Learned estimates of DFT results for known or invented materials

With an ML model of the study of a defect (r2SCAN, against HSE06's band edges), we obtain for Ge substituting for N in orthorhombic ZrNH (Pnma) (remark: further charges may be stable) a defect's formation energy in mid-gap, under the growth that favours it of 4.53 eV.
With ML-r2SCAN with hybrid band edges, we obtain for the a-Y0.7Hf0.3O1.65/GaN insulator-semiconductor interface (remark: a learned potential made the glass; this method failed a lab check) an electron barrier of 1.56 eV.
Calculations on a-Hf0.58Si0.26Ga0.1Zn0.06O1.89 with ML-r2SCAN+rVV10 (remark: a learned potential made the glass) yield a Young's modulus of 116 GPa.
Calculations on a-Al0.27C0.73 (density 2.208 g/cm³) with ML-r2SCAN+rVV10 (remark: a learned potential made the glass) yield a Young's modulus of 185 GPa.
Calculations on InPO3 (R3m) with ML-r2SCAN meta-GGA yield a static dielectric constant of 9.8.
With ML-HSE06 hybrid DFT, we obtain for Al substituting for La in double perovskite La2ZnPtO6 (remark: further charges may be stable) a transition level above valence band (0/-1) of 2.90 eV.
Calculations on amorphous Ga24As13Sb12Te51 with ML-r2SCAN with HSE06's shift (remark: a learned potential made the glass; this method failed a lab check) yield an estimated Tauc gap of 0.82 eV.
Calculations on orthorhombic Ta6Mo5Sb (Immm) with ML-r2SCAN meta-GGA yield an estimated band gap of 0.00 eV.